{"compound": "monoclinic Ca2Cu2Ga7Zn2", "space_group": "C2/m", "method": "ML-r2SCAN", "bulk elastic modulus [GPa]": 73}
{"compound": "tetragonal Al3Ca2O18Sb3Sr4", "space_group": "I4/mmm", "method": "ML-r2SCAN", "bulk elastic modulus [GPa]": 172}
{"compound": "Ti5InCu2Te9", "space_group": "C2/m", "method": "ML-r²SCAN+rVV10", "bulk elastic modulus [GPa]": 46.9}
{"compound": "monoclinic CrLiO6Ti2", "space_group": "C2/c", "method": "ML-r²SCAN+U", "bulk elastic modulus [GPa]": 118}
{"compound": "tetragonal InO6SbTe", "space_group": "P4_2nm", "method": "ML-r2SCAN", "bulk elastic modulus [GPa]": 168}
{"compound": "Ra2LiSc2Nb2AtO14", "space_group": "Fm-3m", "method": "ML-r2SCAN", "bulk elastic modulus [GPa]": 149}
{"compound": "orthorhombic AsNd3Se2", "space_group": "Immm", "method": "ML-r²SCAN+rVV10", "bulk elastic modulus [GPa]": 79}
{"compound": "LaAl4Sb5", "space_group": "P3m1", "method": "ML-PBEsol", "bulk elastic modulus [GPa]": 50.9}
{"compound": "monoclinic C15H22N2", "space_group": "P2_1", "method": "ML-r²SCAN+rVV10", "bulk elastic modulus [GPa]": 10.5}
{"compound": "trigonal CaGe6MgSe4Zn4", "space_group": "P3m1", "method": "ML-PBEsol", "bulk elastic modulus [GPa]": 61}
{"compound": "NiSnO3", "space_group": "R3c", "method": "ML-r²SCAN+U", "bulk elastic modulus [GPa]": 194}
{"compound": "rhombohedral InNi3Se2", "space_group": "R3m", "method": "ML-r²SCAN+rVV10", "bulk elastic modulus [GPa]": 91}
{"compound": "TaNb2I3Br12", "space_group": "P-43n", "method": "ML-r2SCAN", "bulk elastic modulus [GPa]": 8.0}
{"compound": "monoclinic Hf4N", "space_group": "P2/c", "method": "ML-r2SCAN", "bulk elastic modulus [GPa]": 144}
{"compound": "monoclinic B4N3NaTi2", "space_group": "C2/c", "method": "ML-r2SCAN", "bulk elastic modulus [GPa]": 163}
{"compound": "rhombohedral AgAsBa2H2InP", "space_group": "R3m", "method": "ML-r2SCAN", "bulk elastic modulus [GPa]": 43.4}
{"compound": "triclinic AlC4Hf3N5Si4", "space_group": "P-1", "method": "ML-r2SCAN", "bulk elastic modulus [GPa]": 223}
{"compound": "orthorhombic Al3GeMgN5", "space_group": "C222_1", "method": "ML-r2SCAN", "bulk elastic modulus [GPa]": 191}
{"compound": "rhombohedral BN3Th4", "space_group": "R-3m", "method": "ML-r2SCAN", "bulk elastic modulus [GPa]": 155}
{"compound": "orthorhombic ClMg2Sb5Sr5", "space_group": "Cmcm", "method": "ML-r²SCAN+rVV10", "bulk elastic modulus [GPa]": 38.3}
{"compound": "orthorhombic BPd4Pt2", "space_group": "Fddd", "method": "ML-r2SCAN", "bulk elastic modulus [GPa]": 201}
{"compound": "orthorhombic C5La4Ni2", "space_group": "Pmm2", "method": "ML-r2SCAN", "bulk elastic modulus [GPa]": 103}
{"compound": "MgVO3", "space_group": "R-3", "method": "ML-r²SCAN+U", "bulk elastic modulus [GPa]": 184}
{"compound": "orthorhombic HfTa3Zn4", "space_group": "Pmm2", "method": "ML-r2SCAN", "bulk elastic modulus [GPa]": 159}